According to ML-HSE06, the (20-1) surface of Be6SeS5 (space group C2/m) (from the bulk band edges) has an electron affinity of 3.0 eV.
According to ML-r²SCAN+rVV10, Cs2NaAs(0 1 0) (space group Cmcm) (from the bulk band edges) has an electron affinity of 0.9 eV.
At the ML-r2SCAN level, the (110) surface of HfTi2Ni4Bi4 (space group I-42m) (from the bulk band edges) shows an electron affinity of 3.9 eV.
At the ML-HSE06 level, the (210) surface of SrMgSi (space group Pnma) (from the bulk band edges) shows an electron affinity of 2.7 eV.
According to ML-r²SCAN+rVV10, Mg5Te4S(0 5 1) (space group Imm2) (from the bulk band edges) has an electron affinity of 3.3 eV.
According to ML-HSE06, the (010) surface of InSc7N8 (space group Cm) (from the bulk band edges) has an electron affinity of 2.2 eV.
At the ML-HSE06 level, SbIrS(1 0 0) (space group P213) (from the bulk band edges) shows an electron affinity of 3.7 eV.
At the ML-r2SCAN level, Hf2V2Si2AgO14(1 1 1) (space group C2/c) (from the bulk band edges) shows an electron affinity of 6.7 eV.
According to ML-r2SCAN, LaAl7N8(0 1 0) (space group Cm) (from the bulk band edges) has an electron affinity of 1.0 eV.
According to ML-r2SCAN, Sc2Sn2O7(1 1 0) (space group C2/m) (from the bulk band edges) has an electron affinity of 3.7 eV.
According to ML-HSE06, Rb5VO5(1 1 1) (space group Pbcm) (from the bulk band edges) has an electron affinity of -0.2 eV.
At the ML-HSE06 level, PSbO5(1 0 0) (space group C2/c) (from the bulk band edges) shows an electron affinity of 4.7 eV.
At the ML-r²SCAN+rVV10 level, Cs2TiGeTe4(1 1 0) (space group I-42m) (from the bulk band edges) shows an electron affinity of 2.4 eV.
At the ML-HSE06 level, ZnS2(2 1 0) (space group Pa-3) (from the bulk band edges) shows an electron affinity of 3.4 eV.
At the ML-HSE06 level, TiNb2Zn2NiSnN8(0 1 0) (space group Cm) (from the bulk band edges) shows an electron affinity of 3.3 eV.
At the ML-HSE06 level, K2SnF8(1 1 0) (space group C2/m) (from the bulk band edges) shows an electron affinity of 4.2 eV.
At the ML-r²SCAN+U level, Sc2P3O8(0 0 1) (space group P-1) (from the bulk band edges) shows an electron affinity of 3.3 eV.
According to ML-r2SCAN, CdCo3Sb4IrS6(1 0 0) (space group P-1) (from the bulk band edges) has an electron affinity of 4.3 eV.
At the ML-HSE06 level, CoIr2S4(1 0 0) (space group Cm) (from the bulk band edges) shows an electron affinity of 4.9 eV.
At the ML-HSE06 level, the (010) surface of Mg2AsP3 (space group Cmc21) (from the bulk band edges) shows an electron affinity of 3.3 eV.
According to ML-HSE06, Sr3P2S8(10-10) (space group P-3m1) (from the bulk band edges) has an electron affinity of 2.9 eV.
At the ML-r2SCAN level, Sr2Ir2O2S3(2 0 -3) (space group C2/m) (from the bulk band edges) shows an electron affinity of 2.9 eV.
At the ML-HSE06 level, CaTa2O6(0 1 0) (space group C2/m) (from the bulk band edges) shows an electron affinity of 2.3 eV.
According to ML-HSE06, the (010) surface of LaGa3N4 (space group Cm) (from the bulk band edges) has an electron affinity of 2.1 eV.
At the ML-HSE06 level, the (112) surface of LaY2LuO6 (space group Cm) (from the bulk band edges) shows an electron affinity of 0.3 eV.
At the ML-r2SCAN level, the (100) surface of Ca2CoSbO6 (space group Fm-3m) (from the bulk band edges) shows an electron affinity of 3.7 eV.
According to ML-HSE06, Cd2LaNbO6(0 0 1) (space group P21/c) (from the bulk band edges) has an electron affinity of 2.3 eV.
According to ML-HSE06, Al3B3Sb2N4(0 1 1) (space group P-1) (from the bulk band edges) has an electron affinity of 3.5 eV.
According to ML-r2SCAN, Cs2NaFeF6(01-12) (space group R-3m) (from the bulk band edges) has an electron affinity of 2.5 eV.
According to ML-HSE06, C4H5LiO2(1 0 0) (space group C2/c) (from the bulk band edges) has an electron affinity of 1.2 eV.
According to ML-HSE06, the (011) surface of LiMnFeO4 (space group Imma) (from the bulk band edges) has an electron affinity of 3.2 eV.
At the ML-HSE06 level, InAgSeS(1 1 -1) (space group Cc) (from the bulk band edges) shows an electron affinity of 4.9 eV.